Task: estimate the ML model of a dielectric-dependent hybrid + SOC result for a LaScO₃/SrSnO₃ heterostructure on a (001) CaZr₀.₇₅Ti₀.₂₅O₃ substrate (remark: this method failed a lab check).
Answer: conduction band lineup (SrSnO₃ measured from LaScO₃) -2.46 eV

Q: What does an ML model of a dielectric-dependent hybrid + SOC give for a Pb₀.₅Ba₀.₅HfO₃/BaTi₀.₅Sn₀.₅O₃ heterostructure on a (001) Sr₀.₅Pb₀.₅HfO₃ substrate (remark: this method failed a lab check)?
A: The conduction band lineup (BaSn₀.₅Ti₀.₅O₃ measured from Ba₀.₅Pb₀.₅HfO₃) is -0.30 eV.